Surrogate-model predictions

1. YGe₃ (010) [Cmcm] deposited on Ru₅Si₃ (010) [Pbam]: surrogate r2SCAN+rVV10 ideal work of separation (W_sep) 3.73 J m⁻²
2. Al (001) on top of wolframite-type InTaO₄ (−111): surrogate r2SCAN+rVV10 (remark: this method failed a lab check: a work of adhesion's change between two substrates) separation work 1.53 J m⁻²
3. BiGaO₃ (001) [Pcca] deposited on SnSb₂Te₄ (0001) [R-3m]: surrogate r2SCAN+rVV10 ideal work of separation (W_sep) 0.3 J m⁻²
4. P-3m1 SiTe2(0001) on Pnnm CuSe2(101): surrogate r2SCAN+rVV10 ideal work of separation (W_sep) 0.29 J m⁻²
5. Cu₂GeTe₃ (010) [Imm2] deposited on TlAsS₂ (001) [P2₁/c]: surrogate r2SCAN+rVV10 (remark: this method failed a lab check: work of separation) ideal work of separation (W_sep) 0.33 J m⁻²
6. Ni₂In₃ (01-11) [P-3m1] deposited on NiSi₂ (110) [Fm-3m]: surrogate r2SCAN+rVV10 ideal work of separation (W_sep) 1.86 J m⁻²
7. Pd₃P₂S₈ (0001) [P-3m1] deposited on RbHoO₂ (0001) [R-3m]: surrogate r2SCAN+rVV10 ideal work of separation (W_sep) 0.5 J m⁻²
8. Hf (0001) on top of GeO₂ (101) (rutile type): surrogate r2SCAN+rVV10 (remark: this method failed a lab check: a work of adhesion's change between two substrates) separation work 6.54 J m⁻²